Surrogate-model predictions

Compound  Functional  Remark  Work of separation [J/m²]
orthorhombic YGe₃(010)/hexagonal NbN(101̄0)  surrogate r2SCAN+rVV10  -  2.72
tetragonal In(101)/cubic PdAs₂(110)  surrogate r2SCAN+rVV10  -  1.36
tetragonal TiAl₃(001)/orthorhombic Rb₂Se₃(010)  surrogate r2SCAN+rVV10  this method failed a lab check: work of separation  1.45
Cu(001)/KMgF₃(110)  surrogate r2SCAN+rVV10  this method failed a lab check: a work of adhesion's change between two substrates  0.53
tetragonal BaHCl(001)/cubic SnF₃(100)  surrogate r2SCAN+rVV10  -  0.41
Im-3m V(110) on P63/mmc SrCuAs(11-20)  surrogate r2SCAN+rVV10  this method failed a lab check: work of separation  2.42
Pt₃Sn(111)/Y-terminated YB₂(112̄1)  surrogate r2SCAN+rVV10  this method has passed no lab check, and failed one on pairs that react  3.13
Fm-3m ZrC(100) on P6/mmm YB2(10-11)  surrogate r2SCAN+rVV10  -  2.15
hexagonal MnSb(101̄1)/tetragonal TeO₂(100)  surrogate r2SCAN+rVV10  this method failed a lab check: work of separation  1.21
cubic Fe(100)/cubic TaC(100)  surrogate r2SCAN+rVV10  -  3.01
orthorhombic CoGe₂(110)/orthorhombic Sb₂Se₃(100)  surrogate r2SCAN+rVV10  this method failed a lab check: work of separation  1.01
tetragonal WSi₂(110)/cubic ZrN(100)  surrogate r2SCAN+rVV10  -  2.5
cubic CoSi₂(111)/trigonal ZrS₂(0001)  surrogate r2SCAN+rVV10  this method failed a lab check: work of separation  0.62
Pt(001)/HfN(001)  surrogate r2SCAN+rVV10  this method has passed no lab check, and failed one on pairs that react  4.62
hexagonal AlB₂(0001)/rhombohedral RbPrSe₂(0001)  surrogate r2SCAN+rVV10  this method failed a lab check: work of separation  0.4
orthorhombic HfGe₂(001)/trigonal Tm₂O₂S(011̄1)  surrogate r2SCAN+rVV10  this method failed a lab check: work of separation  1.75
monoclinic Hf₂Te(001)/cubic HoHg(100)  surrogate r2SCAN+rVV10  -  1.93
cubic K₂O(111)/hexagonal CaIn₂P₂(0001)  surrogate r2SCAN+rVV10  -  0.51
trigonal Ta₂C(011̄1)/trigonal Mg₃Nb₆O₁₁(0001)  surrogate r2SCAN+rVV10  this method failed a lab check: work of separation  1.27
P-62m TaN(11-20) on Cmc21 Mg2PN3(100)  surrogate r2SCAN+rVV10  this method failed a lab check: work of separation  0.94
cubic Mo(110)/tetragonal MoSi₂(110)  surrogate r2SCAN+rVV10  -  4.86
cubic BeS(110)/tetragonal Ba₂SnO₄(001)  surrogate r2SCAN+rVV10  -  0.45
Fm-3m Rh2P(100) on Fm-3m LiF(100)  surrogate r2SCAN+rVV10  this method failed a lab check: work of separation  1.1
tetragonal IrO₂(110)/tetragonal MoSi₂(001)  surrogate r2SCAN+rVV10  -  4.02
P63/mmc Tl(10-10) on R-3c Ni3C(11-23)  surrogate r2SCAN+rVV10  -  2.08
tetragonal Nb₂₁S₈(100)/tetragonal InBi(001)  surrogate r2SCAN+rVV10  -  1.56
rhombohedral BaGeF₆(112̄0)/rhombohedral RbLaS₂(101̄4)  surrogate r2SCAN+rVV10  -  0.38
cubic NdTe(100)/trigonal Ti₂O(101̄0)  surrogate r2SCAN+rVV10  -  2.24
Pm-3m LaZn(110) on Fd-3m LaNi2(111)  surrogate r2SCAN+rVV10  -  1.85
hexagonal Mg(101̄0)/cubic MgCu₂(110)  surrogate r2SCAN+rVV10  -  2.14
I4/mmm Y2BiO2(101) on I4/mmm TiAl3(112)  surrogate r2SCAN+rVV10  -  1.34
P21/m ZrTe3(10-1) on Pm-3m ScPd3(110)  surrogate r2SCAN+rVV10  -  2.14